These calculated values have been blurred a little, so none is exact.

Turning to a vertical ZrSeS/Mo₀.₇₅W₀.₂₅S₂ heterostructure of monolayers (remark: this method failed a lab check: barrier for holes), the approximate r²SCAN+rVV10 with HSE06 band edges valence band step from ZrSeS to Mo₀.₇₅W₀.₂₅S₂ amounts to about -0.1 eV.
With the approximate r²SCAN+rVV10 with HSE06 band edges functional, the valence band step from WTeS to HgI₂ for a vertical WTeS/HgI₂ heterostructure of monolayers (remark: this method failed a lab check: barrier for holes) works out to about 0.04 eV.
Evaluating the valence band step from In₂Se₃-oct to HfNCl for In2Se3-oct on HfNCl (remark: this method failed a lab check: barrier for holes) with approximate r²SCAN+rVV10 with HSE06 band edges gives about -0.65 eV.
Result for MoSe2 on GeSe (remark: this method failed a lab check: barrier for holes), approximate r²SCAN+rVV10 with HSE06 band edges level, valence band step from MoSe₂ to GeSe: about 0.50 eV.
This section concerns a vertical Mo₀.₇₅W₀.₂₅S₂/WSSe heterostructure of monolayers (remark: this method failed a lab check: barrier for holes), whose valence band step from Mo₀.₇₅W₀.₂₅S₂ to WSSe in approximate r²SCAN+rVV10 with HSE06 band edges is 0.21 eV.
If you need the valence band step from MoSe₂ to SiH for a vertical MoSe₂/SiH heterostructure of monolayers (remark: this method failed a lab check: barrier for holes), approximate r²SCAN+rVV10 with HSE06 band edges gives about 0.0 eV.
Checked the approximate r²SCAN+rVV10 with HSE06 band edges valence band step from CdCl₂ to In₂Se₃-oct for a vertical CdCl₂/In2Se3-oct heterostructure of monolayers (remark: this method failed a lab check: barrier for holes) and got about 2.57 eV.
The approximate r²SCAN+rVV10 with HSE06 band edges data give the valence band step from LaOCl to ZrSe₂ for a vertical LaOCl/ZrSe₂ heterostructure of monolayers (remark: this method failed a lab check: barrier for holes) as about 1.9 eV.
The approximate r²SCAN+rVV10 with HSE06 band edges functional places the valence band step from SrFI to Bi₂Te₃ for a vertical SrFI/Bi₂Te₃ heterostructure of monolayers (remark: this method failed a lab check: barrier for holes) at about 1.61 eV.
When a vertical PtTeS/WS₂ heterostructure of monolayers (remark: this method failed a lab check: barrier for holes) is treated with approximate r²SCAN+rVV10 with HSE06 band edges, the valence band step from PtTeS to WS₂ is 1.0 eV.
Checked the approximate r²SCAN+rVV10 with HSE06 band edges valence band step from WSeS to GaSe for a vertical WSeS/GaSe heterostructure of monolayers (remark: this method failed a lab check: barrier for holes) and got -0.4 eV.
In approximate r²SCAN+rVV10 with HSE06 band edges, the valence band step from HfS₂ to GeBi₂Te₄ associated with a vertical HfS₂/GeBi₂Te₄ heterostructure of monolayers (remark: this method failed a lab check: barrier for holes) is about 0.9 eV.
